* Ti6Nb3Co3Sn5O34 [P42nm]: ML-r²SCAN+U and HSE06 maximum g33 over all directions 6 mV m/N